ML estimates for real and hypothetical materials (not calculations).

Crystal	Space group	Theory	Direct absorption coefficient at 589 nm [per μm]
C18H17ClO2Se	P-1	ML-r2SCAN+rVV10 shifted to the HSE06 gap	0.0
LaNb<sub>7</sub>O<sub>19</sub>	P321, No. 150	ML-r2SCAN shifted to the HSE06 gap	0.0